{"formula": "non-crystalline TiHfOx (Ti:Hf = 70:30)", "xc": "ML-r²SCAN with HSE06's shift", "remark": "a learned potential made the glass; this method failed a lab check", "predicted optical band gap (Tauc) [eV]": 4.10}
{"formula": "Tl2InTaS5", "sg": "Pnma", "case": "(210) surface", "xc": "ML-r²SCAN+D4", "surface energy γ [J/m2]": 0.30}